# A fitted model's guesses for real and hypothetical materials (not calculations)

formula	space group	system	theory	formation enthalpy [eV]
Dy2Si2O7	Fd-3m	neutral Dy vacancy, Dy-rich	ML-r²SCAN	13.5
K<sub>4</sub>Cu<sub>2</sub>Te<sub>2</sub>S	No. 15	neutral S vacancy (V<sub>S</sub>), sulfur-rich environment	ML-r²SCAN+rVV10	4.1
Sc3CuZn2	Cmmm	neutral Cu vacancy, Cu-rich	ML-r²SCAN	1.3
Y<sub>6</sub>Sc<sub>2</sub>Zn<sub>4</sub>Ga<sub>3</sub>Co<sub>2</sub>	No. 1	neutral Zn vacancy (V<sub>Zn</sub>), zinc-rich environment	ML-r²SCAN	1.3
La5In2Bi	I4/mmm	neutral Bi vacancy, Bi-rich	ML-r²SCAN	3.9
strontium manganese oxide (SrMnO<sub>4</sub>)	No. 14	neutral O vacancy (V<sub>O</sub>), oxygen-rich environment	ML-r²SCAN+U	0.9
B<sub>13</sub>As<sub>3</sub>	No. 1	neutral As vacancy (V<sub>As</sub>), arsenic-rich environment	ML-r²SCAN+rVV10	5.1
SrCuSF	No. 129	neutral Sr vacancy (V<sub>Sr</sub>), strontium-rich environment	ML-r²SCAN	5.4
KLaSiS<sub>4</sub>	No. 11	neutral S vacancy (V<sub>S</sub>), sulfur-rich environment	ML-r²SCAN	2.8
Th<sub>3</sub>B<sub>2</sub>C<sub>3</sub>	No. 65	neutral C vacancy (V<sub>C</sub>), carbon-rich environment	ML-r²SCAN	1.5
potassium magnesium oxide (KMg<sub>7</sub>O<sub>8</sub>)	No. 156	neutral K vacancy (V<sub>K</sub>), potassium-rich environment	ML-r²SCAN	2.6
CoMg	P4/mmm	neutral Co vacancy, Co-rich	ML-r²SCAN	0.5
lithium cobalt oxide (Li<sub>2</sub>Co<sub>3</sub>O<sub>6</sub>)	No. 9	neutral O vacancy (V<sub>O</sub>), oxygen-rich environment	ML-r²SCAN	2.6
C11b ReSi<sub>2</sub>	-	neutral Si vacancy (V<sub>Si</sub>), silicon-rich environment	ML-r²SCAN	0.7
TiTe<sub>3</sub>S<sub>6</sub>	No. 182	neutral Te vacancy (V<sub>Te</sub>), tellurium-rich environment	ML-r²SCAN	0.4
AlPO<sub>4</sub>	No. 82	neutral P vacancy (V<sub>P</sub>), phosphorus-rich environment	ML-r²SCAN	13.9
Na<sub>3</sub>AsSe<sub>3</sub>	No. 198	neutral Se vacancy (V<sub>Se</sub>), selenium-rich environment	ML-r²SCAN	1.9
YMnRh2	Cmcm	neutral Mn vacancy, Mn-rich	ML-r²SCAN	1.9
hafnium niobium oxide (HfNb<sub>2</sub>O<sub>7</sub>)	No. 205	neutral O vacancy (V<sub>O</sub>), oxygen-rich environment	ML-r²SCAN	5.9
EuGd3S4	R-3m	neutral Eu vacancy, Eu-rich	ML-r²SCAN	2.1
barium lanthanum copper oxide (Ba<sub>4</sub>La<sub>2</sub>Cu<sub>6</sub>O<sub>13</sub>)	No. 69	neutral O vacancy (V<sub>O</sub>), oxygen-rich environment	ML-r²SCAN	1.7
HfRuSi	Pnma	neutral Hf vacancy, Hf-rich	ML-r²SCAN	4.1
Ta-Ir compound TaIr<sub>5</sub>	No. 123	neutral Ir vacancy (V<sub>Ir</sub>), iridium-rich environment	ML-r²SCAN	2.2
Ru2Al3	P-3m1	neutral Ru vacancy, Ru-rich	ML-r²SCAN	1.7
C<sub>7</sub>H<sub>8</sub>N<sub>6</sub>O<sub>2</sub>S	No. 2	neutral O vacancy (V<sub>O</sub>), oxygen-rich environment	ML-r²SCAN+U	2.1
yttrium gallium silicide (YGa<sub>2</sub>Si<sub>2</sub>)	No. 139	neutral Si vacancy (V<sub>Si</sub>), silicon-rich environment	ML-r²SCAN	-0.3
titanium yttrium carbide (Ti<sub>3</sub>Y<sub>2</sub>C<sub>5</sub>)	No. 166	neutral C vacancy (V<sub>C</sub>), carbon-rich environment	ML-r²SCAN	-0.4
indium palladium silicide (InPd<sub>2</sub>Si<sub>2</sub>)	No. 139	neutral In vacancy (V<sub>In</sub>), indium-rich environment	ML-r²SCAN	1.1
Nb3C	Pmmn	neutral Nb vacancy, Nb-rich	ML-r²SCAN	3.7
Ca-Y-Zn-Ag compound Ca<sub>2</sub>Y<sub>24</sub>ZnAg<sub>4</sub>	No. 164	neutral Y vacancy (V<sub>Y</sub>), yttrium-rich environment	ML-r²SCAN	1.3
ordered Nb<sub>2</sub>Zn<sub>0.5</sub>Cd<sub>1.5</sub>O<sub>7</sub>	No. 117	neutral O vacancy (V<sub>O</sub>), oxygen-rich environment	ML-r²SCAN	4.1
Ni-Pt compound NiPt	No. 221	neutral Ni vacancy (V<sub>Ni</sub>), nickel-rich environment	ML-r²SCAN	0.9